{"compound": "Y5Ir2Bi4(100) surface", "space_group": "Pbam", "method": "ML-r²SCAN", "half the trace of the surface stress tensor (tensile positive) [N/m]": 0.49}
{"compound": "Li9PaBi4B2Mo2O18", "space_group": "P-1", "method": "ML-r2SCAN shifted to the HSE06 gap", "theoretical maximum power conversion efficiency of a 0.5 μm thick solar cell from direct absorption [%]": 19.1}
{"compound": "La3VO4Br6", "space_group": "P63/m", "method": "ML-r2SCAN+rVV10", "theoretical density [g/cc]": 5.27}
{"compound": "TeS", "space_group": "P4/m", "method": "ML-r2SCAN+U", "highest phonon frequency ω_max [cm^-1]": 358}